* La4PdTc8 (Pmm2): ML-DFT-r2SCAN estimated band gap 0.00 eV